ML estimates for possibly hypothetical materials

| formula | method | remark | work of separation [J/m²] |
|---|---|---|---|
| P4/nmm BiOBr(001) on Immm CsO(011) | ML-r2SCAN+rVV10 | this method failed a lab check | 0.30 |
| bcc Na (110)/cubic AlP (100) stack | ML-r2SCAN+rVV10 | this method failed a lab check | 1.21 |
| Fddd BaAu2P4(111) on Cmc21 Bi2SiO5(100) | ML-r2SCAN+rVV10 | this method failed a lab check | 1.24 |
| scheelite-type CaZnF4 (001)/tetragonal CoSn2 (101) stack | ML-r2SCAN+rVV10 | this method failed a lab check | 0.48 |
| hexagonal CdS (10-10)/tetragonal Cu2ZnGeS4 (001) stack | ML-r2SCAN+rVV10 | this method failed a lab check | 0.61 |
| orthorhombic Y3Ge5 (010)/CsCl-type SmRh (110) stack | ML-r2SCAN+rVV10 | this method failed a lab check | 2.29 |
| bcc Ta (110)/tetragonal WO3 (001) stack | ML-r2SCAN+rVV10 | this method failed a lab check | 2.81 |
| Pnnm CuSe2(010) on I4/mmm Na3PaF8(110) | ML-r2SCAN+rVV10 | this method failed a lab check | 0.25 |
| tetragonal SrNb4O6 (001)/orthorhombic PtSi (100) stack, coincidence cell 2 | ML-r2SCAN+rVV10 | this method failed a lab check | 1.68 |
| tetragonal Sn (100)/monoclinic Y2SiO5 (11-1) stack | ML-r2SCAN+rVV10 | this method failed a lab check | 0.68 |
| cubic ZnS (110)/bcc W (111) stack, coincidence cell 4 | ML-r2SCAN+rVV10 | this method failed a lab check | 2.34 |
| cubic YbHg (100)/hexagonal AlN (10-10) stack | ML-r2SCAN+rVV10 | this method failed a lab check | 2.04 |
| antiperovskite Ti3AlN (111)/orthorhombic BaCO3 (100) stack, coincidence cell 2 | ML-r2SCAN+rVV10 | this method failed a lab check | 1.37 |
| rhombohedral MoB2 (10-14)/orthorhombic PbO (100) stack | ML-r2SCAN+rVV10 | this method failed a lab check | 0.71 |
| cubic Laves phase PrPt2 (100)/tetragonal Sr3Ti2O7 (001) stack, coincidence cell 2 | ML-r2SCAN+rVV10 | this method failed a lab check | 1.52 |
| cubic Y2O3 (110)/monoclinic HfZrO4 (10-2) [ferroelectric hafnia (210)] stack | ML-r2SCAN+rVV10 | this method failed a lab check | 2.77 |
| orthorhombic Sb2S3 (100)/orthorhombic SrBi2Ta2O9 (100) stack | ML-r2SCAN+rVV10 | this method failed a lab check | 0.52 |
| Pnma IrSi(011) on Immm Ti3B4(001) | ML-r2SCAN+rVV10 | this method failed a lab check | 3.65 |
| fcc Au (111)/trirutile MgSb2O6 (101) stack | ML-r2SCAN+rVV10 | this method failed a lab check | 0.89 |
| Heusler Co2FeGa (111)/orthorhombic KNbO3 (010) stack, coincidence cell 4 | ML-r2SCAN+rVV10 | this method failed a lab check | 1.43 |
| triclinic HfZrO4 (001) [baddeleyite (001)]/cubic BaSnO3 (100) stack, coincidence cell 2 | ML-r2SCAN+rVV10 | this method failed a lab check | 1.98 |
| orthorhombic Ir2Si (010)/rock-salt LiI (100) stack | ML-r2SCAN+rVV10 | this method failed a lab check | 0.69 |
| fcc Pt (110)/orthorhombic Ir3Si4 (100) stack | ML-r2SCAN+rVV10 | this method failed a lab check | 4.83 |
| monoclinic TaSb2 (20-1)/cubic CsF (110) stack | ML-r2SCAN+rVV10 | this method failed a lab check | 0.31 |
| rhombohedral Pt2Te3 (0001)/cubic antiperovskite Ca3PN (110) stack | ML-r2SCAN+rVV10 | this method failed a lab check | 0.71 |
| P-3m1 ZrS2(0001) on Fdd2 TiP2S6(110) | ML-r2SCAN+rVV10 | this method failed a lab check | 0.14 |
| cubic RuAl (110)/tetragonal SnO2 (110) stack | ML-r2SCAN+rVV10 | this method failed a lab check | 2.00 |
| cubic ZnS (110)/tetragonal AgInSe2 (101) stack | ML-r2SCAN+rVV10 | this method failed a lab check | 0.37 |
| fcc Pd (111)/monoclinic Ga2Se3 (010) stack | ML-r2SCAN+rVV10 | this method failed a lab check | 1.74 |
| L-Mg2NF (001)/rhombohedral LiRhO2 (0001) stack, coincidence cell 2 | ML-r2SCAN+rVV10 | this method failed a lab check | 1.20 |
| Fd-3m C(110) on Pnma GdScO3(100) | ML-r2SCAN+rVV10 | this method failed a lab check | 2.02 |
| tetragonal Ta2Ni (110)/rhombohedral AgScO2 (01-12) stack | ML-r2SCAN+rVV10 | this method failed a lab check | 3.09 |